At the ML-r2SCAN+rVV10 level, non-crystalline Zn–Ga–In–Sn–O (20.3 at.% Zn, 13.9 at.% Ga, 5.2 at.% In, 3.9 at.% Sn and 56.7 at.% O) (remark: a learned potential made the glass) shows a mass density of 5.77 g/cm3.

According to ML-r2SCAN+rVV10, non-crystalline Te–Si–Ta–O (21.7 at.% Te, 8.2 at.% Si, 3 at.% Ta and 67.2 at.% O) (remark: a learned potential made the glass) has a mass density of 5.08 g/cm3.

According to ML-r2SCAN+rVV10, non-crystalline Zr–La–Ti–O (18.8 at.% Zr, 8.3 at.% La, 7.6 at.% Ti and 65.3 at.% O) (remark: a learned potential made the glass) has a mass density of 5.41 g/cm3.

At the ML-r2SCAN+rVV10 level, amorphous Sb69Te17W14 oxide (remark: a learned potential made the glass) shows a mass density of 5.91 g/cm3.

According to ML-r2SCAN+rVV10, amorphous Zr38Hf30Ta18Al14 oxide (remark: a learned potential made the glass) has a mass density of 7.00 g/cm3.

According to ML-r2SCAN+rVV10, non-crystalline In–Sn–Mg–O (19.3 at.% In, 11.4 at.% Sn, 8.7 at.% Mg and 60.6 at.% O) (remark: a learned potential made the glass) has a mass density of 6.21 g/cm3.

At the ML-r2SCAN+rVV10 level, non-crystalline Si–B–Al–O (22.7 at.% Si, 10.3 at.% B, 2.5 at.% Al and 64.5 at.% O) (remark: a learned potential made the glass) shows a mass density of 2.12 g/cm3.

At the ML-r2SCAN+rVV10 level, amorphous Zr96Ba4 oxynitride with 38% N (remark: a learned potential made the glass) shows a mass density of 5.55 g/cm3.